ScPt6Zr5 (space group Cmmm); ML-r2SCAN; reflectivity at the bottom of the spectral dip 26.6 %
DyMgCuAg (space group F-43m); ML-r2SCAN; reflectivity at the bottom of the spectral dip 31.4 %
In4Pd5Ti (space group P4/mmm); ML-r2SCAN; reflectivity at the bottom of the spectral dip 43.9 %
BaPd2NiSb2 (space group I4/mmm); ML-r2SCAN; reflectivity at the bottom of the spectral dip 31.8 %
TiNb2Rh5 (space group Pbam); ML-r2SCAN; reflectivity at the bottom of the spectral dip 55.3 %
LaPd2IrB2 (space group Cmmm); ML-r2SCAN; reflectivity at the bottom of the spectral dip 43.3 %
Mg2VCo3Si4 (space group P-4m2); ML-r2SCAN; reflectivity at the bottom of the spectral dip 43.9 %
SrScMn2GaPt3 (space group I-4m2); ML-r2SCAN; reflectivity at the bottom of the spectral dip 41.6 %
Sr2HfPd3As4 (space group P-4m2); ML-r2SCAN; reflectivity at the bottom of the spectral dip 34.0 %
La2Rh4ScGe3 (space group P-4m2); ML-r2SCAN; reflectivity at the bottom of the spectral dip 44.0 %
Ca4Y3Mg9Ti6 (space group P4/nmm); ML-r2SCAN; reflectivity at the bottom of the spectral dip 55.2 %
Ac4Ir2Se (space group C2/m); ML-r2SCAN; reflectivity at the bottom of the spectral dip 28.7 %
ErNbC2 (space group P63/mmc); ML-r2SCAN; reflectivity at the bottom of the spectral dip 32.9 %
BaYb(BO3)2 (space group R-3); ML-r2SCAN; reflectivity at the bottom of the spectral dip 2.1 %
Hf3Ge (space group I4/mmm); ML-r2SCAN; reflectivity at the bottom of the spectral dip 48.7 %
Y4Sn2C (space group I4/mmm); ML-r2SCAN; reflectivity at the bottom of the spectral dip 36.9 %